Within ML-r2SCAN, a neutral Mg vacancy in MgCd3S4 in Pmn21 (Mg-rich) is found to have a defect formation energy of 6.16 eV.
The neutral silver vacancy (VAg) in Ag3BiF6 in P21/c (Ag-rich chemical potentials) was studied in ML-r2SCAN+rVV10, where its defect formation energy equals 0.86 eV.
Within ML-r2SCAN, the neutral manganese vacancy (VMn) in LiLa3Mn12Sn18 in I4/mmm (Mn-rich chemical potentials) is found to have a defect formation energy of 0.29 eV.
The neutral iron vacancy (VFe) in Fe2Au3 in P-3m1 (Fe-rich chemical potentials) was studied in ML-r2SCAN, where its defect formation energy equals 0.68 eV.